formula	space group	case	functional	IP [eV]
monoclinic Ce2(HPO3)3·H2O	C2/c, monoclinic	(0 0 1)-oriented surface, from the bulk band edges	ML-hybrid DFT (HSE06)	6.5
triclinic Ba3Ga3N5	P-1, triclinic	(0 0 1)-oriented surface, from the bulk band edges	ML-DFT (r2SCAN)	2.0
Ca2Ba(PO4)2·4H2O	P-1	(11-2) surface, from the bulk band edges	ML-r2SCAN+U	6.8
RaMn2F6	P-31m	(0001) surface, from the bulk band edges	ML-r2SCAN+U	4.2
Ag2HgSiSe4	Pmn21	(110) surface, from the bulk band edges	ML-DFT (r2SCAN)	5.3
monoclinic Sr3NiYO6	C2/c, monoclinic	(1 1 -1)-oriented surface, from the bulk band edges	ML-hybrid DFT (HSE06)	4.2
orthorhombic Ba2GeTe4	Ama2, orthorhombic	(1 1 0)-oriented surface, from the bulk band edges	ML-hybrid DFT (HSE06)	5.7
monoclinic C19H14F3OP	C2, monoclinic	(1 0 0)-oriented surface, from the bulk band edges	ML-DFT (r2SCAN)	5.6
AlS2	Pa-3	(100) surface, from the bulk band edges	ML-DFT (r2SCAN)	5.9
orthorhombic Al2In4As3P3	Cmm2, orthorhombic	(0 1 0)-oriented surface, from the bulk band edges	ML-r2SCAN+rVV10	5.3
orthorhombic Na3TaO4	Pmn2_1, orthorhombic	(2 3 0)-oriented surface, from the bulk band edges	ML-hybrid DFT (HSE06)	6.2
cubic InGa3Sb4	P-43m, cubic	(1 0 0)-oriented surface, from the bulk band edges	ML-r2SCAN+rVV10	4.5
Ni2As2O7	P1	(10-2) surface, from the bulk band edges	ML-hybrid DFT (HSE06)	8.9
monoclinic HfNb2O7	Cm, monoclinic	(1 1 -2)-oriented surface, from the bulk band edges	ML-r2SCAN+rVV10	7.5
monoclinic CdSiO3	C2/c, monoclinic	(0 1 0)-oriented surface, from the bulk band edges	ML-hybrid DFT (HSE06)	8.1
triclinic BaSrSi2Se3O5	P1, triclinic	(1 0 1)-oriented surface, from the bulk band edges	ML-DFT (r2SCAN)	5.1